hexagonal ErHgTl in P6_3mc by ML-PBEsol => intrinsic resistivity at 300 K 38.1 uOhm cm
tetragonal Ga5Sc4TcTi2Zn5 in P4/mmm by ML-r2SCAN => intrinsic resistivity at 300 K 38.6 uOhm cm
hexagonal Cr2Ti35V8W11 in P-6m2 by ML-r2SCAN => intrinsic resistivity at 300 K 175 uOhm cm
Ga2Al3 in P-3m1 by ML-r2SCAN => intrinsic resistivity at 300 K 6.1 uOhm cm